Properties predicted by machine learning for real and hypothetical materials (not simulated directly):

- Ti$_8$N$_9$ (I4/mmm): ML-r²SCAN lowest bare plasma energy over all polarisations 4.1 eV
- Ti$_4$Co$_9$Sr$_3$ (Pm$\bar{3}$m): ML-r²SCAN energy of the lowest non-ferromagnetic order relative to the ferromagnetic state -2 meV per magnetic atom
- VPd$_6$Pt$_2$ (Fmmm): ML-r²SCAN −ε$_1$/ε$_2$ at 633 nm 0.7
- Y$_2$Be$_2$ZrO$_7$ (P$\bar{4}$2$_1$m): ML-r²SCAN Debye temperature from the mean phonon frequency 816 K